Machine-learning estimates, not calculations

3C-SiC, nearest-neighbor Al_Si–Cl_i pair by estimated DFT-HSE06 -> binding energy for neutral defects (positive means attraction) 3.05 eV
baddeleyite-type HfO2, nearest-neighbor C_O–Na_Hf pair by ML-estimated DFT-HSE06 -> binding energy for C_O[+2] + Na_Hf[-3] -> (C_O-Na_Hf)[-1] (positive means attraction) 2.51 eV
wurtzite GaN, nearest-neighbor Si_Ga–Mn_i pair by surrogate DFT-HSE06 -> binding energy for Si_Ga[+1] + Mn_i[+1] -> (Si_Ga-Mn_i)[+2] (positive means attraction) -0.34 eV
theta-Al2O3, nearest-neighbor Te_O–H_i pair by ML-DFT-HSE06 -> binding energy for Fermi energy at mid-gap (positive means attraction) 0.54 eV
ZrHfO4 (Pc, #7), nearest-neighbor Na_Zr–V_Hf pair, ordered alloy structure by ML-estimated DFT-HSE06 -> binding energy for Fermi level at the host's own trapped hole's level (positive means attraction) 1.15 eV
cubic In2O3, nearest-neighbor Ge_In–S_O pair by ML-predicted DFT-HSE06 -> binding energy for Fermi level at the host's own trapped hole's level (positive means attraction) -1.13 eV
wurtzite AlN (P6_3mc, #186), nearest-neighbor W_Al–Cr_i pair by ML-predicted DFT-HSE06 -> binding energy for W_Al[+1] + Cr_i[0] -> (W_Al-Cr_i)[+1] (positive means attraction) 1.37 eV
alpha-quartz SiO2 (P3221), Sb on Si's site next to a vacancy of O by surrogate DFT-HSE06 -> binding energy for Sb_Si[0] + V_O[0] -> (Sb_Si-V_O)[0] (positive means attraction) 2.5 eV
cubic Y2O3 (Ia-3, #206), nearest-neighbor Al_Y–As_Y pair by ML-predicted DFT-HSE06 -> binding energy for neutral defects (positive means attraction) 0.58 eV
wurtzite ZnO, nearest-neighbor Ga_Zn–Be_i pair by ML-estimated DFT-HSE06 -> binding energy for neutral defects (positive means attraction) -0.72 eV
diamond cubic Si, nearest-neighbor Cu_i–K_i pair by ML-DFT-HSE06 -> binding energy for neutral defects (positive means attraction) 0.33 eV
BN (F-43m), Se on N's site next to interstitial Cu by surrogate DFT-HSE06 -> binding energy for Se_N[+1] + Cu_i[+1] -> (Se_N-Cu_i)[+2] (positive means attraction) -0.76 eV
zinc blende GaAs (F-43m, #216), nearest-neighbor Ga_As–Na_i pair by ML-DFT-HSE06 -> binding energy for Fermi energy at mid-gap (positive means attraction) 0.81 eV
2H-MoS2 (P6_3/mmc, #194), nearest-neighbor La_Mo–Mn_i pair by surrogate DFT-HSE06 -> binding energy for La_Mo[-1] + Mn_i[+2] -> (La_Mo-Mn_i)[+1] (positive means attraction) 1.05 eV
beta-Ga2O3 (C2/m, #12), nearest-neighbor Li_Ga–Ga_i pair by ML-DFT-HSE06 -> binding energy for Li_Ga[-2] + Ga_i[+3] -> (Li_Ga-Ga_i)[+1] (positive means attraction) 4.16 eV
hexagonal La2O3 (P-3m1), Re on La's site next to interstitial H by estimated DFT-HSE06 -> binding energy for Fermi energy at mid-gap (positive means attraction) 0.22 eV
MgO (Fm-3m, #225), nearest-neighbor Ca_Mg–Nb_Mg pair by ML-predicted DFT-HSE06 -> binding energy for Ca_Mg[0] + Nb_Mg[+2] -> (Ca_Mg-Nb_Mg)[+2] (positive means attraction) 0.05 eV
CuAu-I ordered GaInAs2, nearest-neighbor W_In–K_i pair, ordered alloy structure by surrogate DFT-HSE06 -> binding energy for neutral defects (positive means attraction) -0.07 eV